Estimated by a model fitted to DFT

Compound & Method & Remark & Result \\
\hline
P4/mbm Hf3Si2(110) on P63/mcm Ti5Si3(10-10) & ML-predicted r2SCAN+rVV10 & - & work of separation per unit area 4.2 J/m2 \\
Cu (111)/Ti$_2$N (110) & ML-predicted r2SCAN+rVV10 & this method has passed no lab check, and failed one on pairs that react & interface separation energy 3 J/m2 \\
L12 ThRh$_3$ (110) grown on L-Mg$_2$NF (001) & ML-predicted r2SCAN+rVV10 & this method failed a lab check: work of separation & work of separation per unit area 2.1 J/m2 \\
tetragonal Zr$_9$S$_2$ (001) grown on CsCl-type LiTl (100) & ML-predicted r2SCAN+rVV10 & - & work of separation per unit area 2.4 J/m2 \\
hexagonal Mg (0001) grown on cubic YZn (110) & ML-predicted r2SCAN+rVV10 & - & work of separation per unit area 1.7 J/m2 \\
Pb(111) on IrO2(100) (rutile structure) & ML-predicted r2SCAN+rVV10 & this method has passed no lab check, and failed one on pairs that react & interface separation energy 1.8 J/m2 \\
Pa-3 RuTe2(100) on Fm-3m SrSe(100) & ML-predicted r2SCAN+rVV10 & - & work of separation per unit area 0.4 J/m2 \\
bcc W (110) grown on tetragonal ZnSiAs$_2$ (110) & ML-predicted r2SCAN+rVV10 & this method failed a lab check: work of separation & work of separation per unit area 3 J/m2 \\
P6/mmm SrPd5(11-21) on Pbcn W2C(010) & ML-predicted r2SCAN+rVV10 & - & work of separation per unit area 4 J/m2 \\
P6/mmm TaB2(10-12) on Pa-3 MgSe2(110) & ML-predicted r2SCAN+rVV10 & this method failed a lab check: work of separation & work of separation per unit area 3 J/m2 \\
Pm-3m ThTe(100) on P4/nmm BiOI(001) & ML-predicted r2SCAN+rVV10 & this method failed a lab check: work of separation & work of separation per unit area 1.4 J/m2 \\
hexagonal LaZn$_5$ (0001) grown on cubic Fe$_4$N (100) & ML-predicted r2SCAN+rVV10 & - & work of separation per unit area 3.5 J/m2 \\
hexagonal YCu$_5$ (10$\bar{1}$0) grown on monoclinic CuAl (10$\bar{1}$) & ML-predicted r2SCAN+rVV10 & - & work of separation per unit area 3.2 J/m2 \\
Hf(0001)/LaCrO3(001) interface & ML-predicted r2SCAN+rVV10 & this method failed a lab check: work of separation & work of separation per unit area 3.9 J/m2 \\
CsCl-type NdZn (100) grown on kesterite Cu$_2$ZnGeTe$_4$ (001) & ML-predicted r2SCAN+rVV10 & this method failed a lab check: work of separation & work of separation per unit area 2.6 J/m2 \\
α-Ga (100) grown on rhombohedral PdCoO$_2$ (0001) & ML-predicted r2SCAN+rVV10 & - & work of separation per unit area 4.3 J/m2 \\